Q: What does ML-r²SCAN give for 93SiO$_{2}$–3.7Ta$_{2}$O$_{5}$–3.2La$_{2}$O$_{3}$ glass (mol%) (remark: a learned potential made the glass)?
A: The formation energy is -2.97 eV atom⁻¹.

Task: estimate the ML-r²SCAN result for a Sc$_{3}$Y electrode on amorphous Al$_{2}$O$_{3}$ (remark: a learned potential made the glass; this method failed a lab check).
Answer: gate electrode EWF 3.41 eV

Q: What does ML-r²SCAN+rVV10 give for Si$_{70}$H$_{21}$C$_{9}$ glass (density 2.079 g/cm³) (remark: a learned potential made the glass)?
A: The formation energy is 0.22 eV atom⁻¹.

Q: What does ML-HSE give for KEuP$_{4}$O$_{12}$ [P2$_{1}$, No. 4]?
A: The predicted E$_{gap}$ is 3.47 eV.

Task: estimate the ML-HSE result for BaAu$_{2}$PAg$_{4}$ [I222, No. 23].
Answer: predicted E$_{gap}$ 0.00 eV

Q: What does ML-r²SCAN+rVV10 give for CsRbK2OI2 [I4mm]?
A: The formation energy is -1.54 eV atom⁻¹.

Task: estimate the ML-r²SCAN result for the (103) surface of Cu2NiGa10 [I4/mmm].
Answer: vacuum work function 4.33 eV

Task: estimate the ML-r²SCAN result for Li$_{3}$ScIn$_{8}$As$_{8}$N$_{2}$ [P$\bar{1}$, No. 2].
Answer: α$_{V}$/3 at room temperature 8.5 ×10⁻⁶ K⁻¹

Q: What does ML-r²SCAN give for KTaO$_{2}$F [P3$_{1}$21, No. 152]?
A: The predicted E$_{gap}$ is 0.00 eV.

Q: What does ML-r²SCAN give for amorphous SiO2/HfO2 with an oxide layer of 50% C and 50% Tm (remark: a learned potential made the glass; this method failed a lab check; the HfO2 is largely crystalline)?
A: The threshold voltage shift is -0.335 V.

Task: estimate the ML-r²SCAN+rVV10 result for single-layer antimonene/Pt$_{3}$Sn(111).
Answer: rigid work of separation 1.66 J/m^2

Q: What does ML-r²SCAN give for CeFeMg$_{2}$(010) [Cmcm, No. 63]?
A: The surface energy σ is 0.86 J/m^2.

Q: What does ML-r²SCAN+rVV10 give for double perovskite strontium zinc tungstate [P2$_{1}$/c, No. 14]?
A: The predicted E$_{gap}$ is 3.46 eV.

Task: estimate the ML-r²SCAN+rVV10 with HSE06 band edges result for single-layer Sb$_{2}$Te$_{3}$/Co(0001) (remark: this method failed a lab check).
Answer: electron barrier height -0.35 eV

Q: What does ML-r²SCAN give for 49.2In$_{2}$O$_{3}$–46.2GeO$_{2}$–4.6Ga$_{2}$O$_{3}$ glass (mol%) (remark: a learned potential made the glass)?
A: The zero-frequency dielectric constant is 13.6.

Q: What does ML-r²SCAN+rVV10 give for Tl$_{3}$Sc$_{2}$SbSe$_{6}$ [C2/m, No. 12]?
A: The m$_{e}$* is 0.29 m_0.

Task: estimate the ML-r²SCAN with HSE06 band edges result for Rh3Se8 on 4H-SiC(0001) (remark: this method failed a lab check).
Answer: electron barrier height 0.76 eV

Q: What does ML-HSE give for La6Cu3Sn2GeSe15 [Pmm2]?
A: The predicted E$_{gap}$ is 0.00 eV.

Task: estimate the ML-r²SCAN+rVV10 result for Sr$_{2}$MoO$_{4}$ [I4/mmm, No. 139].
Answer: bulk modulus B$_{0}$ 149 GPa

Q: What does ML-HSE give for Ta2WS4Ge2 [P3m1]?
A: The predicted E$_{gap}$ is 0.00 eV.

Task: estimate the ML-r²SCAN+rVV10 result for RbTlCaCl$_{4}$(103) [I4mm, No. 107].
Answer: surface energy σ 0.28 J/m^2

Q: What does ML-r²SCAN+rVV10 give for C$_{26}$H$_{38}$N$_{6}$Ni [C2/m, No. 12]?
A: The predicted E$_{gap}$ is 2.23 eV.

Task: estimate the ML-r²SCAN result for CsFeBSbO$_{5}$ [P$\bar{3}$m1, No. 164].
Answer: electronic dielectric constant 3.76

Q: What does ML-r²SCAN+U+rVV10 give for Co2(SeO3)(TeO3) [R3]?
A: The formation energy is -1.10 eV atom⁻¹.

Q: What does ML-r²SCAN+rVV10 with HSE06 band edges give for a molybdenum-for-antimony substitution (Mo$_{\mathrm{Sb}}$) in In$_{2}$AlSb$_{3}$ [I$\bar{4}$m2, No. 119] (remark: further charges may be stable)?
A: The (1−/0) thermodynamic transition level above the valence band edge is 0.34 eV.

Q: What does ML-r²SCAN give for non-crystalline Co$_{68}$Ga$_{23}$Zr$_{9}$ (remark: a learned potential made the glass)?
A: The mass per unit volume is 8.45 g/cm3.

Q: What does ML-r²SCAN give for YCuIn$_{2}$ [Cmcm, No. 63]?
A: The plasma energy ħω_p is 3.84 eV.

Q: What does ML-DD-RSH-CAM give for a nitrogen-for-oxygen substitution (N$_{\mathrm{O}}$) in yttrium tantalate (YTaO$_{4}$) [P2$_{1}$/c, No. 14] (remark: further charges may be stable)?
A: The (1−/0) thermodynamic transition level above the valence band edge is 2.81 eV.

Q: What does ML-r²SCAN+rVV10 with HSE06 band edges give for an oxygen-for-phosphorus substitution (O$_{\mathrm{P}}$) in ordered InAs$_{0.75}$P$_{0.25}$ [P$\bar{4}$3m, No. 215] (remark: further charges may be stable)?
A: The (0/1+) thermodynamic transition level above the valence band edge is 0.64 eV.

Task: estimate the ML-HSE06 + spin-orbit coupling result for an In$_{x}$Al$_{1-x}$As (x = 0.1875)/AlAs$_{1-x}$P$_{x}$ (x = 0.375) heterostructure grown on In$_{0.375}$Al$_{0.3125}$Ga$_{0.3125}$P(110) (remark: this method failed a lab check).
Answer: conduction band discontinuity ΔE$_{c}$ (positive if higher in AlAs$_{0.625}$P$_{0.375}$) -0.02 eV

Q: What does ML-r²SCAN give for KAgC$_{2}$ [P4/mmm, No. 123]?
A: The hole eff. mass is 1.21 m_0.

Q: What does ML-HSE give for a tin-for-germanium substitution (Sn$_{\mathrm{Ge}}$) in CrGeO$_{3}$ [P$\bar{3}$1m, No. 162] (remark: further charges may be stable)?
A: The (0/1+) thermodynamic transition level above the valence band edge is 0.65 eV.